Estimates, from a fitted model

Here, Fe3Pr has an ML-estimated Debye temperature of 178 K. Here, Ca5P3 has an ML-estimated Debye temperature of 379 K. Here, Hf6P16Se7 has an ML-estimated Debye temperature of 285 K.